Estimates for ideal, clean interfaces

Crystal & Theory & Remark & Work of separation [J/m²] \\
\hline
TiGa3(112) grown on LuIr2(100) & estimated r²SCAN+rVV10 & - & 4.06 \\
P63/mmc Ti2GaC(0001) on P6322 Ni3N(10-11) & estimated r²SCAN+rVV10 & - & 4.72 \\
R-3 CaPtF6(01-12) on Cm ScAl3N4(010) [wurtzite (11-20)] & estimated r²SCAN+rVV10 & - & 2 \\
Pnma MoGe2(101) on F-43m TiNiSn(110) & estimated r²SCAN+rVV10 & this method failed a lab check: work of separation & 2.84 \\
PdHg(110) grown on Be(0001) & estimated r²SCAN+rVV10 & - & 2.51 \\
TaNi2(110) grown on GaAs(111)A & estimated r²SCAN+rVV10 & this method failed a lab check: work of separation & 2.79 \\
Tm(0001) grown on CdBr2(0001) [4H polytype] & estimated r²SCAN+rVV10 & this method failed a lab check: work of separation & 1.13 \\
CoB(001) grown on YCu5(10-10) & estimated r²SCAN+rVV10 & - & 3.85 \\